Estimates from a network trained on simulations for materials that may not exist:

Calculations on the potassium self-interstitial (Kᵢ) in K₃Li₆AcLa₂Sb₆ (P1̄) with ML-HSE06 (remark: further charges may be stable) yield an ε(0/+) − Ev of 0.94 eV.
Calculations on a bromine atom occupying a selenium lattice site (Br_Se) in Mg₂P₂Se₆ (R3̄) with ML-r2SCAN+rVV10 with HSE06 band edges (remark: further charges may be stable) yield an ε(0/+) − Ev of 1.32 eV.
With ML-HSE06, we obtain for the hydrogen interstitial (Hᵢ) in YP₅ (P2₁/m) (remark: further charges may be stable) an ε(0/+) − Ev of 0.67 eV.
Calculations on interstitial Sn in Ta2Sn3Se8 (Pbam) with ML-HSE06 (remark: further charges may be stable) yield an ε(0/+) − Ev of 0.77 eV.
Calculations on aluminum on the magnesium site (Al_Mg) in MgAl₂SnAs₄ (I4̄2m) with ML-r2SCAN+rVV10 with HSE06 band edges (remark: further charges may be stable) yield an ε(0/+) − Ev of 1.79 eV.
Calculations on the radium self-interstitial (Raᵢ) in Ra₂₁Sr₈Ca₃O₃₂ (I4̄) with ML-r2SCAN with HSE06 band edges (remark: further charges may be stable) yield an ε(0/+) − Ev of 3.46 eV.
Calculations on the copper interstitial (Cuᵢ) in AlF₃ (Cmcm) with ML-HSE06 (remark: further charges may be stable) yield an ε(0/+) − Ev of 7.28 eV.
Calculations on a bismuth atom occupying an oxygen lattice site (Bi_O) in ZnSc₂O₄ (Fd3̄m) with ML-HSE06 (remark: further charges may be stable) yield an ε(0/+) − Ev of 3.09 eV.